Surrogate-model predictions

{"formula": "wurtzite aluminium nitride", "case": "As–Ga defect pair (AsN–GaN)", "xc": "ML-estimated HSE06", "Eb for (As_N-Ga_N)^{•••} formed from As_N^{•} + Ga_N^{••} (positive if bound) [eV]": 0.94}